Estimates, from a fitted model

Columns: ML-estimated v_T [km/s]; ML-estimated melting temperature T_m [K]; ML-estimated tensile modulus [GPa]
YbMo2 (space group Fd-3m), 2.07 1830 122
Tm6Cu8Tc3Sn8, 2.36 1418 129
In2Pd3S2 (space group I213), 1.94 1076 82
trigonal CrTi10As3 (space group P-3m1, trigonal), 3.45 1797 177
Al0.25In0.75As, 2.41 1267 78
tetragonal Cu0.1Ag0.9InTe2 (space group I-42d, tetragonal), 1.55 1002 39.4
SrMn2, 2.23 1189 56
BaAg4Sb2, 1.43 1120 43.6
Si4P3, 4.43 1320 116
Sn2CS (space group P63/mmc), 2.09 931 65
Cu2.9Li0.1TaSe4, 1.82 1297 51
Li3NdSb2, 2.56 1458 77
Sb2MoO8, 3.71 1318 192
Hf3AlCP, 3.27 2539 260
Zr3SiC2, 4.55 2744 298
TeS2, 1.71 567 30.1
MnNb3Se10, 1.97 1223 57
cubic Ca2.99Mn0.01Al0.05Fe1.95Si3O12 (space group Ia-3d, cubic), 4.83 1843 220
cubic OGa3 (space group Pm-3m, cubic), 2.37 727 86
rhombohedral Sb4C (space group R-3m, rhombohedral), 1.89 821 56
monoclinic Ce3ReO8 (space group P21/m, monoclinic), 2.73 2114 144
orthorhombic BrCl (space group Cmc21, orthorhombic), 1.26 215 11.6
Ag2Se0.97S0.03, 1.22 1105 34.9
ZnBiTeO, 1.67 1039 56